Surrogate-model predictions

{"compound": "Cmcm ScGe2(021) on Pm-3m VTc(111)", "method": "ML-estimated r2SCAN+rVV10", "work of separation (WoS) [J/m^2]": 4.1}
{"compound": "aluminum(110) with a triiron silicide (110) overlayer", "method": "ML-estimated r2SCAN+rVV10", "work of separation (WoS) [J/m^2]": 3.1}
{"compound": "P-3m1 MgBr2(0001) on R-3m TlBiTe2(0001)", "method": "ML-estimated r2SCAN+rVV10", "work of separation (WoS) [J/m^2]": 0.2}
{"compound": "SmRh(111) with an YZn(110) overlayer", "method": "ML-estimated r2SCAN+rVV10", "work of separation (WoS) [J/m^2]": 2.9}
{"compound": "R32 Ni3Se2(11-20) on R-3m GaGeTe(0001)", "method": "ML-estimated r2SCAN+rVV10", "remark": "this method failed a lab check: work of separation", "work of separation (WoS) [J/m^2]": 1.1}
{"compound": "platinum diselenide (0001) with a ZrMo2(100) overlayer", "method": "ML-estimated r2SCAN+rVV10", "work of separation (WoS) [J/m^2]": 2.8}
{"compound": "copper(I) chloride (110) with a Co2FeSi(100) overlayer", "method": "ML-estimated r2SCAN+rVV10", "remark": "this method failed a lab check: work of separation", "work of separation (WoS) [J/m^2]": 1.5}
{"compound": "SiC2N4(110) with a SmRh(110) overlayer", "method": "ML-estimated r2SCAN+rVV10", "remark": "this method failed a lab check: work of separation", "work of separation (WoS) [J/m^2]": 1.2}
{"compound": "cubic copper(I) iodide (110) with a TaNi2(112) overlayer", "method": "ML-estimated r2SCAN+rVV10", "remark": "this method failed a lab check: work of separation", "work of separation (WoS) [J/m^2]": 1.8}
{"compound": "NdPdBi(110) with a Ti2AlC(0001) overlayer", "method": "ML-estimated r2SCAN+rVV10", "remark": "this method failed a lab check: work of separation", "work of separation (WoS) [J/m^2]": 2.8}
{"compound": "hafnium triselenide (001) with a CZTS(100) overlayer", "method": "ML-estimated r2SCAN+rVV10", "work of separation (WoS) [J/m^2]": 0.2}
{"compound": "silver copper sulfide (001) with a lanthanum oxyfluoride (101) overlayer", "method": "ML-estimated r2SCAN+rVV10", "work of separation (WoS) [J/m^2]": 0.7}
{"compound": "V3B2(110) with a nickel monoboride (010) overlayer", "method": "ML-estimated r2SCAN+rVV10", "work of separation (WoS) [J/m^2]": 4.8}
{"compound": "Immm Na2PtO2(010) on Fm-3m NaBr(100)", "method": "ML-estimated r2SCAN+rVV10", "work of separation (WoS) [J/m^2]": 0.6}
{"compound": "Im-3m V(110) on Fm-3m ThO2(110)", "method": "ML-estimated r2SCAN+rVV10", "remark": "this method failed a lab check: work of separation", "work of separation (WoS) [J/m^2]": 1.7}
{"compound": "indium(001) with a TbHg(100) overlayer", "method": "ML-estimated r2SCAN+rVV10", "work of separation (WoS) [J/m^2]": 2.3}